{"formula": "RuGa9Tl2", "sg": "R-3m", "xc": "ML-DFT (r2SCAN)", "imaginary part of the dielectric constant due to interband transitions at 1.25 eV": 48.8}
{"formula": "Sr10InSi10Pt3", "sg": "P-6m2, no. 187", "xc": "ML-DFT (r2SCAN)", "imaginary part of the dielectric constant due to interband transitions at 1.25 eV": 14.8}
{"formula": "AlYSi2", "sg": "P-3m1, no. 164", "xc": "ML-DFT (r2SCAN)", "imaginary part of the dielectric constant due to interband transitions at 1.25 eV": 19.2}
{"formula": "Pd3La2Sb", "sg": "Fmmm, no. 69", "xc": "ML-DFT (r2SCAN)", "imaginary part of the dielectric constant due to interband transitions at 1.25 eV": 27.3}
{"formula": "Au2AgIn24Y2Sr4", "sg": "Cmcm, no. 63", "xc": "ML-DFT (r2SCAN)", "imaginary part of the dielectric constant due to interband transitions at 1.25 eV": 47.0}
{"formula": "Au2Mn", "sg": "Cmcm, no. 63", "xc": "ML-DFT (r2SCAN)", "imaginary part of the dielectric constant due to interband transitions at 1.25 eV": 19.7}
{"formula": "Sn7Ge3Te10S3", "sg": "P-6m2, no. 187", "xc": "ML-r²SCAN+rVV10", "imaginary part of the dielectric constant due to interband transitions at 1.25 eV": 15.2}
{"formula": "TiPd3", "sg": "Imm2, no. 44", "xc": "ML-DFT (r2SCAN)", "imaginary part of the dielectric constant due to interband transitions at 1.25 eV": 32.1}
{"formula": "Ba2Ca2AgTe3", "sg": "R3c", "xc": "ML-DFT (r2SCAN)", "imaginary part of the dielectric constant due to interband transitions at 1.25 eV": 2.86}
{"formula": "YPd2Au2", "sg": "P21/m", "xc": "ML-DFT (r2SCAN)", "imaginary part of the dielectric constant due to interband transitions at 1.25 eV": 21.0}
{"formula": "GaLa2Sb3", "sg": "P-4m2, no. 115", "xc": "ML-DFT (r2SCAN)", "imaginary part of the dielectric constant due to interband transitions at 1.25 eV": 13.4}
{"formula": "Sn3TiHf5", "sg": "P6_3/mcm, no. 193", "xc": "ML-DFT (r2SCAN)", "imaginary part of the dielectric constant due to interband transitions at 1.25 eV": 26.0}
{"formula": "dimolybdenum boride", "sg": "Cmcm, no. 63", "xc": "ML-DFT (r2SCAN)", "imaginary part of the dielectric constant due to interband transitions at 1.25 eV": 35.0}
{"formula": "Ti3Y3AsIr2", "sg": "P-62m", "xc": "ML-DFT (r2SCAN)", "imaginary part of the dielectric constant due to interband transitions at 1.25 eV": 30.4}
{"formula": "PdIr3Sb4", "sg": "Pm, no. 6", "xc": "ML-DFT (r2SCAN)", "imaginary part of the dielectric constant due to interband transitions at 1.25 eV": 22.2}
{"formula": "Rh3Pd9In2Mg4Ca6", "sg": "P6_3/mmc, no. 194", "xc": "ML-DFT (r2SCAN)", "imaginary part of the dielectric constant due to interband transitions at 1.25 eV": 27.3}